Properties predicted by machine learning for real and hypothetical materials (not calculations)

We ran ML-r²SCAN on Fe₄Tm₆O₁₂S (space group P-3m1) (at 300 K) and found that its 90% thermal conductivity accumulation frequency is 168 1/cm.
We ran ML-r²SCAN on RbHgAlSe₃ (space group P2/m) (at 300 K) and found that its 90% thermal conductivity accumulation frequency is 139 1/cm.
When ordered Cd₀.₂₅Zn₀.₇₅Se (space group P-43m) (at 300 K) is calculated with ML-r²SCAN, the 90% thermal conductivity accumulation frequency is 90 1/cm.
When Ca₂Si₃W₃O₁₄ (space group Pm) (at 300 K) is calculated with ML-r2SCAN+U, the 90% thermal conductivity accumulation frequency is 201 1/cm.